Estimates, from a fitted model

# ML-estimated C13 [GPa]
CoGe₂ (cobalt germanide): 80
K0.9Li0.1N3: 11
F2: 2.7
Ta₃.₈₈Ca₀.₁₂C₂.₆₈ (tantalum calcium carbide): 160
Al3Ag5S7: 54
Zn2Sn: 47
CsIn3Cr2O8(OH)6: 29
Mg₂Ge₇Bi₆S₃O₂₂: 31